# Surrogate-model predictions for real and hypothetical materials (not calculations)

## Fe4GeSiB2 (space group I4/mcm), (310) surface
ML-r²SCAN results
electron work function: 4.65 eV

## a-HfO2-Al2O3-ZrO2-SrO (molar ratio 59.8:14.9:12.6:12.6)
ML-r²SCAN+rVV10 results
remark: a learned potential made the glass
formation energy per atom: -3.58 eV/atom

## Zn3Ga4Ge6N14 (space group P3)
ML-HSE06 results
estimated energy gap: 3.11 eV

## Y4Cd3F18 (space group I-43m)
ML-r²SCAN results
modulus of elasticity in shear: 33.9 GPa